ML-DFT-r2SCAN predicts that Cr2IrSi (space group #1) has a formation energy per atom of -0.34 eV atom⁻¹.